Estimates for ideal, clean interfaces

surrogate r2SCAN+rVV10 predicts that orthorhombic SrRuO3(010) on top of cubic AgBr(100) (remark: this method failed a lab check: work of separation) has a separation work of 1.25 J m⁻².
surrogate r2SCAN+rVV10 gives tetragonal TiH2(101) on top of tetragonal NbP(001) a separation work of 3.2 J m⁻².
surrogate r2SCAN+rVV10 gives Pm-3m YPt3(111) on R-3m Bi(01-12) a separation work of 2.02 J m⁻².
surrogate r2SCAN+rVV10 predicts that hexagonal C(0001) on top of hexagonal SrCuAs(0001) (remark: this method failed a lab check: work of separation) has a separation work of 0.59 J m⁻².
surrogate r2SCAN+rVV10 gives cubic Co2FeGa(100) on top of orthorhombic Sr3P4(100) (remark: this method failed a lab check: work of separation) a separation work of 2.95 J m⁻².
surrogate r2SCAN+rVV10 predicts that orthorhombic PtGe2(010) on top of cubic TaC(100) has a separation work of 1.43 J m⁻².
surrogate r2SCAN+rVV10 predicts that W(111) (Im-3m) on top of orthorhombic NiB(110) has a separation work of 5.05 J m⁻².
surrogate r2SCAN+rVV10 predicts that tetragonal CuInSe2(110) on top of cubic CaS(100) has a separation work of 0.56 J m⁻².
surrogate r2SCAN+rVV10 predicts that hexagonal Ti2GaN(0001) on top of hexagonal Mg(10-10) has a separation work of 2.99 J m⁻².
surrogate r2SCAN+rVV10 predicts that cubic PtIn2(111) on top of hexagonal BaAl2O4(0001) (remark: this method failed a lab check: work of separation) has a separation work of 1.08 J m⁻².
surrogate r2SCAN+rVV10 predicts that monoclinic TaSe3(10-1) on top of cubic Ni(111) has a separation work of 1.28 J m⁻².
surrogate r2SCAN+rVV10 predicts that cubic Nb3Al2C(100) on top of orthorhombic GeAsSe(001) (remark: this method failed a lab check: work of separation) has a separation work of 1.67 J m⁻².
surrogate r2SCAN+rVV10 gives rhombohedral HgIn(11-20) on top of tetragonal CuAu(001) a separation work of 2.29 J m⁻².
surrogate r2SCAN+rVV10 gives trigonal SrZn2P2(0001) on top of trigonal SrMg2Bi2(0001) a separation work of 0.93 J m⁻².
surrogate r2SCAN+rVV10 gives orthorhombic Zr2Se(100) on top of orthorhombic CuSbS2(001) (remark: this method failed a lab check: work of separation) a separation work of 1.82 J m⁻².
surrogate r2SCAN+rVV10 predicts that trigonal TiTe2(0001) on top of hexagonal InGaO3(10-12) (remark: this method failed a lab check: work of separation) has a separation work of 0.38 J m⁻².
surrogate r2SCAN+rVV10 predicts that orthorhombic BiGaO3(010) on top of tetragonal SrCu2O2(100) has a separation work of 0.94 J m⁻².
surrogate r2SCAN+rVV10 predicts that P4/mmm PdHg(101) on P63/mmc TiSe(10-10) has a separation work of 1.11 J m⁻².
surrogate r2SCAN+rVV10 predicts that P4/mmm TiAl(101) on P21 HfZrO4(102) [ferroelectric hafnia (210)] (remark: this method failed a lab check: work of separation) has a separation work of 2 J m⁻².
surrogate r2SCAN+rVV10 gives cubic PdGa(111) on top of cubic Cu(111) a separation work of 2.83 J m⁻².